Estimates, from a fitted model

Columns: ML-estimated band gap [eV]; ML-estimated thermal conductivity [W/m·K]; ML-estimated mean atomic volume [Å³]; ML-estimated Debye temperature θ_D [K]; ML-estimated melting temperature [K]
Ba3Gd2As0.6P3.4S16, 3.2, 0.90, 25, 241, 1300
Bi4.2GeSb1.8Te10, 0.21, 0.78, 32, 160, 810
Ba0.2Hg0.8Sc2Se4, 1.2, 1.05, 25, 209, 1500
SrBi0.95Dy0.05ClO2, 3.5, 1.24, 19.9, 224, 1300
Dy2.9Er0.1Al0.5SiS7, 2.6, 1.04, 21, 308, 1600
K3PrBr6, 4.9, 0.67, 36, 145, 910
SmLu0.6Sc0.4O3, 5.2, 1.88, 13.5, 428, 2500
Cd3Ag9As2P3S18, 2.2, 0.348, 22, 204, 950
Na0.5Li0.5NbCl6, 2.9, 0.82, 25, 194, 580
Li3GaS3, 3.9, 3.78, 18.2, 388, 1200
GaSe0.3Te0.7, 1.6, 5.8, 28, 191, 1100
TlTbEuTe3, 1.2, 0.79, 34, 152, 1400
Cs0.4Rb0.6SnI3, 1.5, 0.300, 44, 116, 660
NdAlSeO6, 5.0, 4.83, 11.9, 513, 1600
Li2Zn0.8Cd0.2SnS4, 2.9, 3.48, 22, 305, 1200
Cd2SbN3, 1.1, 15.7, 15.4, 342, 1300
CsBaB5O9, 4.7, 2.46, 13.5, 320, 1100
Mg2SbP3, 1.7, 4.45, 24, 322, 1100
Cs0.92Ba0.08IO3, 4.2, 0.69, 21, 181, 780
In0.53Ga0.37Al0.1Si0.06As0.94, 1.0, 3.56, 25, 279, 1200
Al0.71Bi1.29O3, 3.3, 1.91, 14.2, 322, 1400
CsBi(SO4)2, 4.1, 1.21, 15.7, 258, 1000
Yb3KSnSe7, 1.2, 0.81, 26, 186, 1400
SrZnSiS4, 4.1, 1.45, 23, 308, 1400
CeClO0.92N0.08, 3.2, 2.32, 19.1, 321, 1800
SnTe0.7Se0.3, 0.22, 1.56, 30, 202, 1000
GdTa2GaO8, 4.8, 2.71, 11.8, 429, 1900
Ag1.98Li0.02S, 1.1, 0.375, 19.0, 158, 1100
Sr1.4La0.6IrO4, 0.57, 1.82, 14.0, 337, 2000
IrAsSe, 1.3, 10.9, 17.4, 351, 1800
Gd3SCl3O6 [P63/m], 5.5, 1.91, 16.0, 314, 1500
Ba3NaSe7, 1.7, 0.67, 30, 182, 1100